## K3Fr(SeO4)2 (P-3m1)
ML-HSE06 results
optical permittivity ε$_{opt}$: 2.41

## monoclinic K3 O4 Ta1 (C2/c), point defect $\mathrm{V_{O}}$
ML-DD-RSH-CAM results
remark: further charges may be stable
acceptor level (0/-1) above E$_v$: 7.63 eV

## cubic Pd (palladium) (Fm$\bar{3}$m), dilute Zn solute
ML-r²SCAN results
solution energy relative to the elemental solute: -1.49 eV

## rhombohedral Al1 Au4 In1 Mg2 (R$\bar{3}$m)
ML-r²SCAN results
formation energy from the elements: -0.42 eV per atom